These calculated values have been blurred a little, so none is exact

approximate HSE06 run on 4H-SiC [P63mc], B_Si-V_C complex finished: charge-conserving binding energy for B_Si(-1) + v_C(0) → B_Si–v_C(-1) = 0.99 eV
approximate HSE06 run on monoclinic HfO2, nearest-neighbour configuration of Ba occupying one Hf site and Si on the Hf sublattice (remark: the host may rearrange around Ba_Hf–Si_Hf(+1); a lower state of Ba_Hf–Si_Hf(+1) may be missing; the host may rearrange around Ba_Hf–Si_Hf(0)) finished: E(+1/0) − E_VBM = 0.56 eV